Surrogate-model predictions

surrogate r2SCAN+rVV10 predicts that LaRu2(110) grown on Bi2Al4O9(010) (remark: this method failed a lab check: work of separation) has an ideal work of separation of 2.48 J/m^2.

surrogate r2SCAN+rVV10 gives Ni3Sn4(100) grown on TlCl(110) (remark: this method failed a lab check: work of separation) an ideal work of separation of 1.04 J/m^2.

surrogate r2SCAN+rVV10 gives YGe(001) grown on Dy(10-10) an ideal work of separation of 1.98 J/m^2.

surrogate r2SCAN+rVV10 gives Tb(10-10) grown on NbIr(110) an ideal work of separation of 3.65 J/m^2.

surrogate r2SCAN+rVV10 gives Ta5N6(0001) grown on Cs(100) an ideal work of separation of 0.81 J/m^2.

surrogate r2SCAN+rVV10 gives R-3m Sb2Te3(0001) on Fm-3m Cs2TeCl6(111) an ideal work of separation of 0.21 J/m^2.

surrogate r2SCAN+rVV10 gives Ac(100) grown on Cr5B3(112) an ideal work of separation of 2.99 J/m^2.

surrogate r2SCAN+rVV10 predicts that RbHoS2(0001) grown on Ba3P4(010) has an ideal work of separation of 0.58 J/m^2.